Q: What does ML-r²SCAN give for HfGa3 on an InGaAs2(001) substrate?
A: The γ_int is 0.8 J m-2.

Task: estimate the ML-r²SCAN result for RhSn2 on a 4H-SiC(0001) substrate.
Answer: γ_int 1.5 J m-2

Task: estimate the ML-r²SCAN result for TaPd3 on a Si(110) substrate.
Answer: γ_int 0.1 J m-2

Task: estimate the ML-r²SCAN result for NbPt2 on a Si(110) substrate, with Se segregated at the interface.
Answer: γ_int 0.1 J m-2

Task: estimate the ML-r²SCAN result for YH2 on an InGaAs2(110) substrate.
Answer: γ_int -0.2 J m-2

Task: estimate the ML-r²SCAN result for RhSi on a 6H-SiC(000-1) substrate.
Answer: γ_int 1.8 J m-2

Task: estimate the ML-r²SCAN result for LaPt5 on a BeTe(001) substrate.
Answer: γ_int 0.3 J m-2

Task: estimate the ML-r²SCAN result for TaSi2 on a GaP(110) substrate.
Answer: γ_int 1.5 J m-2

Task: estimate the ML-r²SCAN result for AuCu on an AlN(0001) substrate.
Answer: γ_int 1.9 J m-2

Task: estimate the ML-r²SCAN result for Ru on diamond(110).
Answer: γ_int 4.3 J m-2

Q: What does ML-r²SCAN give for ZrZn2 on a Si(100) substrate, with Pt segregated at the interface?
A: The γ_int is 0.0 J m-2.

Q: What does ML-r²SCAN give for YRh5 on AlN(0001)?
A: The γ_int is 1.1 J m-2.

Q: What does ML-r²SCAN give for MgAu on a Si(100) substrate?
A: The γ_int is 1.0 J m-2.

Task: estimate the ML-r²SCAN result for ErAs on a H-terminated diamond(111) substrate.
Answer: γ_int 0.3 J m-2

Task: estimate the ML-r²SCAN result for ZrNi on a 3C-SiC(110) substrate.
Answer: γ_int 1.6 J m-2

Task: estimate the ML-r²SCAN result for Ti2Ga3 on an InGaAs2(001) substrate.
Answer: γ_int 0.6 J m-2

Task: estimate the ML-r²SCAN result for HfSn on a ZnTe(110) substrate.
Answer: γ_int 0.5 J m-2

Q: What does ML-r²SCAN give for Ag3In on a H-terminated diamond(111) substrate?
A: The γ_int is -0.4 J m-2.

Q: What does ML-r²SCAN give for YS on InAs(110)?
A: The γ_int is 0.3 J m-2.

Task: estimate the ML-r²SCAN result for ScAl3 on an AlGaN2(0001) substrate.
Answer: γ_int 0.1 J m-2

Q: What does ML-r²SCAN give for Hf on an O-terminated diamond(110) substrate?
A: The γ_int is -4.9 J m-2.

Task: estimate the ML-r²SCAN result for Na on a GaN(000-1) substrate.
Answer: γ_int 1.4 J m-2

Q: What does ML-r²SCAN give for YGa6 on a c-BN(110) substrate?
A: The γ_int is 3.0 J m-2.

Task: estimate the ML-r²SCAN result for Pt3Pb on a CdTe(001) substrate.
Answer: γ_int 0.2 J m-2